Surrogate-model predictions for real and hypothetical materials

compound  space group  functional  remark  top zone-centre optical mode [cm-1]
BaIn₁₈P₁₈S  P1  ML-r²SCANh  without LO-TO splitting  366